At the ML-DFT-r2SCAN level, a neutral vacant Al site (Va_Al) in AlCuMg (space group Cmcm) (Al-rich) shows an E_form of 1.2 eV. According to ML-r2SCAN with HSE06 band edges, the InP(100)/HfMo2 interface (remark: this method failed a lab check) has a ΦBn of 0.3 eV. According to ML-r2SCAN+rVV10 with HSE06 band edges, Ge on Mg's site in MgGe2Se5 (space group Cmcm) (remark: further charges may be stable) has a donor level (+1/0) above Ev of 0.6 eV. At the ML model of a dielectric-dependent hybrid with spin–orbit coupling level, the SrZrxTi1−xO3 (x = 0.5)/NaTaO3 heterojunction (substrate: NaTaO3(001)) (remark: this method failed a lab check) shows a conduction-band offset (NaTaO3 minus SrZr0.5Ti0.5O3) of -0.4 eV. According to ML-r2SCAN+rVV10, Cd(0001)/Y2O3(110) (remark: this method failed a lab check) has an interface separation energy of 0.8 J/m2. According to ML-DFT-HSE06, Ca2CuO6W(010) surface (space group P21/c) (from the bulk band edges) has an ionization potential (IP) of 7.4 eV. According to ML-DFT-r2SCAN, VSi/amorphous HfSiO4 (remark: a learned potential made the glass; this method failed a lab check) has a metal gate effective work function of 4.4 eV. According to ML-DFT-r2SCAN, Co3NiP4Y2 (space group P2/c) has a B0 of 161 GPa. According to ML-DFT-HSE06, C10H6S2O2 (space group R-3) has a predicted energy gap of 3.1 eV. According to ML-DFT-r2SCAN, BSr2Zn7 (space group P-4m2) has a shear elastic modulus of 23 GPa. At the ML-r2SCAN+rVV10 level, a film of Ge2ON2(110) [Cmc21] on TiC(100) [Fm-3m] (remark: this method failed a lab check) shows a work of separation per unit area of 1.9 J/m2. At the ML-DFT-r2SCAN level, Cr as a dilute alloying solute in Ru (space group P63/mmc) shows an enthalpy of solution from the pure element of 0.2 eV. According to ML-r2SCAN+rVV10, melt-quenched amorphous Ti18.3Ta7.7Zr6.1O67.9 (remark: a learned potential made the glass) has a density (d) of 5.4 g/cc. At the ML model of the study of adsorption in HSE06 (starting from r2SCAN's structures) level, Au2Cu4S(001) surface (space group P4/nmm) shows a HSE06-calculated oxygen adsorption energy ΔE_O of 2.6 eV. At the ML-DFT-r2SCAN level, a-NiAlNbTa (atomic ratio Ni:Al:Nb:Ta = 56:33:7:4) (remark: a learned potential made the glass) shows a ΔEf of -0.4 eV atom⁻¹. According to ML-DFT-r2SCAN, the In2AsP(001)/TaCr2 interface has an interfacial energy of 0.6 J/m2.